At the ML-r2SCAN level, Y6Pd2Al (space group Immm) shows an abs. cross section per particle volume (small sphere in water, 400–700 nm) of 22 μm²/μm³.
At the ML-r²SCAN+U shifted to the HSE06 gap level, orthorhombic La₂Ni₅O₁₀Zr (space group #26) shows a coefficient of direct absorption for 589 nm light of 0 per μm.